ML-r2SCAN meta-GGA gives a neutral vacancy on the magnesium sublattice (V_{Mg}) in Mg2SiO3 [No. 19] (under magnesium-rich conditions) a defect formation enthalpy ΔHf of 1.79 eV.
ML-r2SCAN+rVV10 with HSE06 band edges gives cadmium substituting for indium (Cd_{In}) in ordered InSb0.25P0.75 [No. 215] (remark: further charges may be stable) an acceptor ionization energy (0/1-) of 0.04 eV.
ML-r2SCAN meta-GGA predicts that FeMn4Ge [No. 194] has a predicted Eg of 0.00 eV.
ML-r2SCAN meta-GGA predicts that ZnHgPF [No. 129] (absolute temperature 300 K) has an isotopically pure κph of 1.80 W m-1 K-1.
ML-HSE06 hybrid DFT gives NiPbRb2F6 [No. 225] a predicted Eg of 5.47 eV.
ML-r2SCAN+U gives Ge2NiF8 [No. 13] a bulk elastic modulus of 33.0 GPa.
ML-r2SCAN meta-GGA gives In28.9Zn7.7Sn4.1O59.3 glass (remark: a learned potential made the glass) an εs of 15.7.
ML-HSE06 hybrid DFT gives a (011)-oriented CsPO3NH3 surface [No. 14] (from the bulk band edges) an E_vac − E_VBM of 6.49 eV.